compound; space group; case; functional; remark; result
LaB6 on CdS(10-10); -; -; ML-r2SCAN; -; interfacial energy 0.4 J m-2
NaSr₄SiS₄; P-42m; neutral V(S), S-rich; ML-r2SCAN; -; E_f 5.0 eV
Sc₂Ga₃Si₅Se₁₅; P1; -; ML-r2SCAN; -; ε_∞ 6.7
CaSc3MoCN4; P63/mmc; -; ML-r2SCAN; -; estimated electronic band gap 0.0 eV
barium iodate; C2/c; at 300 K; ML-r2SCAN; -; isotope-pure lattice thermal conductivity (LTC) 1.3 W/(m·K)
BAlAs₂; R3m; Al and B on each other's sites, charge: 0; ML-r2SCAN+rVV10; -; formation energy of a close antisite pair 0.6 eV
monolayer ZrS2 on In(101); -; -; ML-r2SCAN+rVV10 with HSE06 band edges; this method failed a lab check; n-type Schottky barrier height 0.3 eV
β-Ga₂O₃/β-Al₀.₅In₀.₅GaO₃ interface on a (−201) β-Al₁.₂₅In₀.₂₅Ga₀.₅O₃ substrate; -; -; an ML model of a dielectric-dependent hybrid + SOC; this method failed a lab check; ΔE_c (second layer relative to the first layer) 0.1 eV
Sc₇Hf₂TaN₁₀; P-1; (001) surface plane; ML-r2SCAN; -; E_vac − E_F 2.0 eV
BiI₃ (0001)/Bi₂Te₃ (0001); -; -; ML-r2SCAN+rVV10; this method failed a lab check; work of separation (WoS) 0.2 J m-2
Zn₁₆CoSi₇O₄₀; Cm; -; ML-HSE06; -; estimated electronic band gap 2.7 eV
amorphous Ge26Se39Te35; -; -; ML-r2SCAN+rVV10; a learned potential made the glass; formation energy -0.1 eV per atom